Crystal; Space group; Theory; Remark; Result
a-SiO2/(Ag,P)Ox/a-HfO2 (Ag:P = 50:50 in the interlayer); -; ML-r2SCAN; "a learned potential made the glass; this method failed a lab check; the HfO2 is largely crystalline"; threshold shift -0.86 V
Ba2MgFe(CO3)4; P-1; ML-HSE06; -; electronic permittivity 2.8